Formula	Symmetry	System	Method	E_f [eV]
BaAs3	C2/m, monoclinic	neutral vacancy on the barium sublattice, Ba-rich	ML-r²SCAN+rVV10	4.4